Surrogate-model predictions

TaNi$_3$(001) on SmRh(111); ML-r2SCAN+rVV10; ideal work of separation (W$_{sep}$) 3.8 J m⁻²